monoclinic Sn(SeO4)2 [C2/c]
functional: ML-HSE06
estimated energy gap: 4.4 eV

bcc Nb(110)/Ruddlesden-Popper Ca3Ti2O7(110) interface
functional: ML-r2SCAN+rVV10 with HSE06 band edges
remark: this method failed a lab check
ΦBn: 0.2 eV

a-Hf0.41Si0.38La0.15Mg0.06Ox
functional: ML-r2SCAN+rVV10
remark: a learned potential made the glass
formation energy per atom: -3.4 eV/atom

monoclinic Ba2YSmO6 [P21/c]
functional: ML-r²SCAN
modulus of rigidity (G): 51 GPa